Surrogate-model predictions

With ML-estimated r2SCAN+rVV10, we obtain for P-6m2 WC(10-10) on Cmcm LaRh(001) a work of separation of 3.37 J/m². Calculations on ZnCN2(110) on AgAlSe2(110) with ML-estimated r2SCAN+rVV10 yield a work of separation of 0.48 J/m². With ML-estimated r2SCAN+rVV10, we obtain for Hf(10-10) on Ni3Si(100) a work of separation of 5.1 J/m². Calculations on F-43m InSb(100) on Pa-3 MgSe2(100) with ML-estimated r2SCAN+rVV10 yield a work of separation of 0.64 J/m².